Estimated by a model fitted to DFT

## HfZrO4 (space group Pc), first-neighbour pair formed by substitutional La on the Hf site and the B-on-Hf substitution, an ordered alloy
ML-HSE06 results
binding energy (positive if they attract) (B_Hf(+1) + La_Hf(0) → B_Hf–La_Hf(+1)): 1.6 eV

## wurtzite GaN, interstitial Cl next to interstitial N
ML-estimated HSE06 results
defect-pair binding energy for Cl_i(0) + N_i(0) → Cl_i–N_i(0): 1.7 eV

## quartz-type GeO2, single O vacancy adjacent to Zn occupying one Ge site
estimated HSE06 results
fixed-charge binding energy for Zn_Ge(-1) + v_O(0) → Zn_Ge–v_O(-1): 2.31 eV

## monoclinic ZrO2, B on Zr's site next to Se on O's site
ML-estimated HSE06 results
reaction energy gain for B_Zr(-3) + Se_O(0) → B_Zr–Se_O(-3): 1.57 eV

## monoclinic Ga2O3, Ta occupying one Ga site with a single Cl atom replacing O as its nearest neighbour
ML-predicted HSE06 results
binding energy for all-neutral constituents: -0.04 eV

## diamond cubic Si, defect pair of bismuth at a substitutional site and interstitial vanadium
ML-HSE06 hybrid DFT results
binding energy (positive if they attract) (between neutral defects): 0.55 eV

## bixbyite Y2O3, single N atom replacing O as a nearest neighbour of a single Ag atom replacing Y
surrogate HSE06 results
binding energy of the 0 complex: 2.42 eV

## theta-Al2O3 (space group C2/m), Li substituting for Al paired with Sr at an Al site
estimated HSE06 results
neutral complex dissociation energy: 1.82 eV

## zinc-blende GaAs, Ca on Ga's site next to interstitial Cu
estimated HSE06 results
binding energy associated with Ca_Ga(-1) + Cu_i(+1) → Ca_Ga–Cu_i(0): 0.53 eV

## monoclinic HfO2 (space group P21/c), C_Hf-Ta_Hf complex
ML-HSE06 results
complex binding energy for total charge -4: 0.89 eV

## HfSiO4 (space group I41/amd), P on O's site next to Ta on Hf's site
ML-predicted HSE06 results
charge-neutral pair binding energy: 3.08 eV

## ZB InP, Ag at an In site next to a Lu_In substitution
ML-estimated HSE06 results
fixed-charge binding energy for Ag_In(0) + Lu_In(0) → Ag_In–Lu_In(0): 0.08 eV